Estimated by a model fitted to DFT

Crystal & Symmetry & System & Theory & Remark & Result \\
\hline
β-Ga2O3 & - & complex formed by an arsenic-for-oxygen substitution and an indium-for-gallium substitution & ML-estimated HSE06 & - & binding energy Eb for (As_O-In_Ga)^{•••••} formed from As_O^{•••••} + In_Ga^{×} (> 0 is attractive) -0.15 eV \\
o-HfO2 & Pca2_1 & complex formed by a cadmium-for-hafnium substitution and a fluorine-for-oxygen substitution & ML-estimated HSE06 & - & binding energy Eb for (Cd_Hf-F_O)^{×} formed from Cd_Hf′ + F_O^{•} (> 0 is attractive) 0.62 eV \\
hexagonal La2O3 & P-3m1 & Zn on La's site next to a vacancy of La & ML-HSE06 & - & binding energy Eb for Fermi energy at mid-gap (> 0 is attractive) -0.06 eV \\
theta-Al2O3 & - & complex formed by a silver-for-aluminum substitution and a tellurium-for-oxygen substitution & estimated HSE06 & shallow levels aren't counted & (3+/2+) defect level above the top of the valence band 0.88 eV \\